Within ML-r2SCAN with HSE06 band edges, the Li_Sr defect in strontium selenite (SrSeO3) [P2_1/m, no. 11] (growth conditions giving the lowest defect formation energy) (remark: further charges may be stable) is found to have a defect formation energy E^f for a mid-gap Fermi level of 0.43 eV.
The H_i defect in BeSiP2 [I-42d, no. 122] (growth conditions giving the lowest defect formation energy) was studied in ML-r2SCAN with HSE06 band edges (remark: further charges may be stable), where its defect formation energy E^f for a mid-gap Fermi level equals 1.88 eV.
The Ga_Ge defect in lithium calcium germanate (Li2CaGeO4) [I-42m, no. 121] (growth conditions giving the lowest defect formation energy) was studied in ML-r2SCAN with HSE06 band edges (remark: further charges may be stable), where its defect formation energy E^f for a mid-gap Fermi level equals 0.02 eV.
The Te_As defect in CsSi2GeAs3 [P2_13, no. 198] (growth conditions giving the lowest defect formation energy) was studied in ML-r2SCAN+rVV10 with HSE06 band edges (remark: further charges may be stable), where its defect formation energy E^f for a mid-gap Fermi level equals 1.29 eV.
Within ML-r2SCAN with HSE06 band edges, Ge on N's site in BaSi2O2N2 [Pbcn] (in the growth that favours it most) (remark: further charges may be stable) is found to have a defect formation energy E^f for a mid-gap Fermi level of 4.38 eV.
The Cu_Bi defect in BiMn2BaAs [P-1, no. 2] (growth conditions giving the lowest defect formation energy) was studied in ML-r2SCAN+rVV10 with HSE06 band edges (remark: further charges may be stable), where its defect formation energy E^f for a mid-gap Fermi level equals 1.78 eV.
Within ML-r2SCAN with HSE06 band edges, the Al_Ti defect in titanium dioxide (TiO2) [Pbcn, no. 60] (growth conditions giving the lowest defect formation energy) (remark: further charges may be stable) is found to have a defect formation energy E^f for a mid-gap Fermi level of 0.42 eV.
The Se_As defect in LaCaAsTe [P4_2/mmc, no. 131] (growth conditions giving the lowest defect formation energy) was studied in ML-r2SCAN with HSE06 band edges (remark: further charges may be stable), where its defect formation energy E^f for a mid-gap Fermi level equals -0.56 eV.
Si on Al's site in In7AlSb8 [F-43m] was studied in an ML model of the study of a defect (r2SCAN+rVV10, against HSE06's band edges) (remark: further charges may be stable), where its ΔHf of the defect at EF = E_VBM + Eg/2 in its most favorable growth limit equals 0.69 eV.
The Zr_Lu defect in pyrochlore lutetium stannate (growth conditions giving the lowest defect formation energy) was studied in ML-r2SCAN with HSE06 band edges (remark: further charges may be stable), where its defect formation energy E^f for a mid-gap Fermi level equals -0.02 eV.
Within ML-r2SCAN with HSE06 band edges, W on Ta's site in Bi7Ta3O18 [P1] (in the growth that favours it most) (remark: further charges may be stable) is found to have a defect formation energy E^f for a mid-gap Fermi level of 0.27 eV.
Within ML-r2SCAN with HSE06 band edges, interstitial Ca in CaGe2O5 [Pbam] (in the growth that favours it most) (remark: further charges may be stable) is found to have a defect formation energy E^f for a mid-gap Fermi level of 4.21 eV.
Within ML-r2SCAN with HSE06 band edges, the Te_F defect in Al6B5O15F3 [P6_3/m, no. 176] (growth conditions giving the lowest defect formation energy) (remark: further charges may be stable) is found to have a defect formation energy E^f for a mid-gap Fermi level of 4.88 eV.
Within ML-r2SCAN+rVV10 with HSE06 band edges, the Sr_Ga defect in ordered AgGa0.5In0.5Se2 [I-4, no. 82] (growth conditions giving the lowest defect formation energy) (remark: further charges may be stable) is found to have a defect formation energy E^f for a mid-gap Fermi level of 1.84 eV.
Within ML-r2SCAN+rVV10 with HSE06 band edges, the Sb_Te defect in Al2Te5 [C2/m, no. 12] (growth conditions giving the lowest defect formation energy) (remark: further charges may be stable) is found to have a defect formation energy E^f for a mid-gap Fermi level of 0.74 eV.
The Al_As defect in SrZr4As6O24 [R-3, no. 148] (growth conditions giving the lowest defect formation energy) was studied in ML-r2SCAN with HSE06 band edges (remark: further charges may be stable), where its defect formation energy E^f for a mid-gap Fermi level equals 1.87 eV.
Within ML-r2SCAN with HSE06 band edges, the Ca_Al defect in monocalcium aluminate (CaAl2O4) [Pnma, no. 62] (growth conditions giving the lowest defect formation energy) (remark: further charges may be stable) is found to have a defect formation energy E^f for a mid-gap Fermi level of 1.16 eV.
Within ML-r2SCAN with HSE06 band edges, As on Se's site in ZnSe [F-43m] (in the growth that favours it most) (remark: further charges may be stable) is found to have a defect formation energy E^f for a mid-gap Fermi level of 0.52 eV.
Within ML-r2SCAN with HSE06 band edges, the N_O defect in lanthana (La2O3) [Ia-3, no. 206] (growth conditions giving the lowest defect formation energy) (remark: further charges may be stable) is found to have a defect formation energy E^f for a mid-gap Fermi level of 1.44 eV.
Within ML-r2SCAN+rVV10 with HSE06 band edges, the Va_Sn defect in BiSnRb [C222_1, no. 20] (growth conditions giving the lowest defect formation energy) (remark: further charges may be stable) is found to have a defect formation energy E^f for a mid-gap Fermi level of 0.98 eV.
Within ML-r2SCAN+rVV10 with HSE06 band edges, the N_Te defect in InSiTe3 [P-31m, no. 162] (growth conditions giving the lowest defect formation energy) (remark: further charges may be stable) is found to have a defect formation energy E^f for a mid-gap Fermi level of 3.49 eV.
Within ML-r2SCAN+rVV10 with HSE06 band edges, the Lu_Bi defect in LuBiTe3 [R3m, no. 160] (growth conditions giving the lowest defect formation energy) (remark: further charges may be stable) is found to have a defect formation energy E^f for a mid-gap Fermi level of 0.11 eV.
Within ML-r2SCAN with HSE06 band edges, S vacancy in Ba2Al2S5 [Ima2] (in the growth that favours it most) (remark: further charges may be stable) is found to have a defect formation energy E^f for a mid-gap Fermi level of 0.28 eV.
The P_i defect in Ga2Ta2Mg3CaO12 [Fm-3m, no. 225] was studied in an ML model of the study of a defect (r2SCAN, against HSE06's band edges) (remark: further charges may be stable), where its ΔHf of the defect at EF = E_VBM + Eg/2 in its most favorable growth limit equals 4.17 eV.